Rough figures, taken from calculations and perturbed at random

compound; symmetry; case; functional; remark; result
monoclinic HfO2; -; tungsten–sulfur complex (W_Hf–S_O); approximate HSE06; a level of S_O–W_Hf may be missing; binding energy (positive if they attract) (S_O(0) + W_Hf(+1) → S_O–W_Hf(+1)) 0.37 eV
diamond cubic Si; Fd-3m; Bi on Si's site next to S on Si's site; approximate HSE06; -; binding energy (positive if they attract) (Bi_Si(+1) + S_Si(0) → Bi_Si–S_Si(+1)) 1.28 eV
hexagonal La2O3; #164; strontium–nitrogen complex (Sr_La–N_O); approximate HSE06; "the host may rearrange around N_O–Sr_La(+1); the host may rearrange around N_O(+2)"; binding energy (positive if they attract) (N_O(+2) + Sr_La(-1) → N_O–Sr_La(+1)) 0.19 eV
ordered Hf0.5Zr0.5O2; #7; scandium–magnesium complex (Sc_Hf–Mg_Hf), an ordered alloy; approximate HSE06; "the host may rearrange around Mg_Hf–Sc_Hf(+1); the host may rearrange around Mg_Hf(+1); a lower state of Mg_Hf(+1) may be missing"; binding energy (positive if they attract) (Mg_Hf(+1) + Sc_Hf(0) → Mg_Hf–Sc_Hf(+1)) 1.25 eV
β-Ga2O3; C2/m; Al on Ga's site next to interstitial Li; approximate HSE06; -; binding energy (positive if they attract) (between neutral defects) 0.12 eV
alpha-GaN; -; beryllium–beryllium complex (Be_Ga–Be_Ga); approximate HSE06; -; binding energy (positive if they attract) (Be_Ga(-1) + Be_Ga(0) → Be_Ga–Be_Ga(-1)) 0.13 eV
bixbyite In2O3; -; tungsten–carbon complex (W_In–C_O); approximate HSE06; "C_O–W_In(+6) has rearranged away from the named sites; the host may rearrange around C_O–W_In(+6); C_O–W_In(+6) may not be converged; the host may rearrange around C_O(+4); a level of C_O–W_In may be missing"; binding energy (positive if they attract) (C_O(+4) + W_In(+3) + e⁻ → C_O–W_In(+6)) -2.69 eV
wurtzite AlN; #186; hydrogen–germanium complex (H_i–Ge_Al); approximate HSE06; -; binding energy (positive if they attract) (Ge_Al(+1) + H_i(-1) → Ge_Al–H_i(0)) 0.38 eV
InGaZnO4; #10; nitrogen–nitrogen complex (N_O–N_O), an ordered alloy; approximate HSE06; -; binding energy (positive if they attract) (N_O(0) + N_O(+1) → N_O–N_O(+1)) 1.59 eV
corundum (Al2O3); -; vacancy–carbon complex (V_Al–C_Al); approximate HSE06; "v_Al(+3) can rearrange into a lower defect; the host may rearrange around v_Al(+3); v_Al can rearrange into a lower defect"; binding energy (positive if they attract) (Fermi level at the valence band's top) 0.15 eV